Values estimated by a neural network for known or invented materials:

ML-HSE06 predicts that Th<sub>3</sub>B<sub>4</sub>O<sub>12</sub> (space group I-43d) has an electronic polarizability α<sub>e</sub> of 26.0 Å³ per formula unit.